The numbers that follow are not calculations or measurements: all are machine-learned estimates of what the specified method would give. Some random noise has been added.

Turning to one Sb atom in place of a host Ga atom directly beside an extra Mn atom between lattice sites in zinc-blende GaP (remark: all defects neutral), the estimated HSE06 pairwise binding energy amounts to about 1.04 eV.
Our estimated HSE06 estimate of the binding energy (drop in energy from two distant neutral defects to one neutral pair) for Cu at an interstitial site immediately neighbouring Fe at an interstitial site in bixbyite Y2O3 is 0.7 eV.
When bulk 2H-WS2 containing interstitial Cr and the H-on-S substitution as nearest neighbours (remark: all defects neutral) is treated with estimated HSE06, the pair binding energy is about 1.04 eV.
The estimated HSE06 prediction for the pair dissociation energy (energy needed to split the neutral pair into isolated neutral defects) of substitutional Te on the O site immediately neighbouring F substituting for O in rutile SnO2 is about 0.05 eV.
What does estimated HSE06 give for the binding energy (separated minus paired, all defects neutral) of the first-neighbour pair formed by the Ta interstitial and an empty O lattice site in Al2O3 (C2/m)? 3.2 eV.
The estimated HSE06 result for the defect-pair binding energy (all species neutral, positive for attraction) of a complex of one Ru atom in place of a host Si atom and the Ru interstitial at nearest-neighbour separation in SiC (F-43m) is about 2.7 eV.
In the case of the nearest-neighbour pair of P occupying one O site and Cu at a site normally held by Ti in TiO2 (I41/amd), the complex binding energy (sum of the two neutral formation energies minus that of the neutral pair) from estimated HSE06 is 3.66 eV.
With the estimated HSE06 functional, the binding energy (drop in energy from two distant neutral defects to one neutral pair) for the B_Ga substitutional defect and the Pt interstitial side by side in zinc-blende GaP works out to 1.4 eV.
Our estimated HSE06 estimate of the pair binding energy (neutral charge states, negative if unbound) for Br substituting for O with a vacancy left by a missing In atom as its nearest neighbour in In2O3 (Ia-3) is about 4.8 eV.
Note that the estimated HSE06 binding energy (separated minus paired, all defects neutral) for HfZrO4 with Pd on the Zr sublattice sitting right next to the Al-on-Zr substitution is 0.77 eV.
Estimated HSE06 puts the pair binding energy (neutral charge states, negative if unbound) for substitutional P on the N site adjacent to the Co_i defect in orthorhombic Si2N2O at 2.08 eV.
Entry for Sn occupying one La site adjacent to Sb at a site normally held by O in LaAlO3 (R-3c): estimated HSE06 binding energy (drop in energy from two distant neutral defects to one neutral pair) = 5.33 eV.
If you need the defect-pair binding energy for the nearest-neighbour pair of the As-on-O substitution and one Ta atom in place of a host In atom in InGaZnO4 (remark: all defects neutral), estimated HSE06 gives 1.26 eV.
Going by estimated HSE06, the defect-defect binding energy for the nearest-neighbour configuration of Pd on the Ti sublattice and S on the O sublattice in tetragonal SrTiO3 (remark: all defects neutral) should be 1.22 eV.
In the estimated HSE06 description of interstitial Cu paired with Sb occupying one O site at nearest-neighbour distance in α-Al2O3 (remark: all defects neutral), the defect-defect binding energy is 4.4 eV.
System: the N-on-O substitution paired with W on the Al sublattice at nearest-neighbour distance in Al2O3 (R-3c); functional: estimated HSE06; binding energy (neutral pair relative to its separate neutral parts, positive if bound): 2.50 eV.
